Machine-learning estimates, not calculations

formula; theory; remark; work of separation W_sep [J/m²]
rock salt-structured SrO(001)/Nb(110) interface; ML-r2SCAN+rVV10; this method failed a lab check: a work of adhesion's change between two substrates; 1.3
P63/mmc Ti3AlC2(0001) on P63mc PbI2(0001); ML-r2SCAN+rVV10; this method failed a lab check: work of separation; 1.4
P-6m2 ZrTe(10-11) on Cmcm InI(010); ML-r2SCAN+rVV10; this method failed a lab check: work of separation; 1
I4/mcm Co2B(110) on Fm-3m HfO2(111); ML-r2SCAN+rVV10; this method failed a lab check: work of separation; 1.7
I4/mmm Sr2TiO4(001) on P21/c LaTaO4(001); ML-r2SCAN+rVV10; -; 1.1
ScPt(110)/Mg₂Si(110) stack; ML-r2SCAN+rVV10; this method failed a lab check: work of separation; 2.3
Ta₂AlC(0001)/Pt(111) stack; ML-r2SCAN+rVV10; -; 6.4
Ca₂Sn(100)/MgSiN₂(100) stack; ML-r2SCAN+rVV10; -; 1.5
Fm-3m K2Pt(111) on Fm-3m CaF2(111); ML-r2SCAN+rVV10; -; 0.3
Fm-3m CoSi2(111) on I41/amd Sn(110); ML-r2SCAN+rVV10; -; 1.7
Ta(100)/RbHoO₂(101̄1) stack; ML-r2SCAN+rVV10; this method failed a lab check: work of separation; 1.5
Ti₃B₄(001)/BaAu₂O₄(101) stack; ML-r2SCAN+rVV10; this method failed a lab check: work of separation; 4.3